# Output of a DFT surrogate for real and hypothetical materials (not first-principles results)

ML-r2SCAN+U run on Co2P2O7·2H2O in P2_1/c finished: vibrational contribution to the free energy at 100 K = 140.6 meV atom⁻¹
ML-r2SCAN run on scandium metaphosphate in P4/n finished: vibrational contribution to the free energy at 100 K = 99.1 meV atom⁻¹
ML-r2SCAN run on GeHf3Hg2O12Sr2 in C2 finished: vibrational contribution to the free energy at 100 K = 54.9 meV atom⁻¹
ML-r2SCAN+U run on CrFKNiO4 in C2/c finished: vibrational contribution to the free energy at 100 K = 63.3 meV atom⁻¹